# Properties predicted by machine learning (not first-principles results)

1. LiBeAs in F-43m: ML-r²SCAN shifted to the HSE06 gap predicted onset above band gap 1.545 eV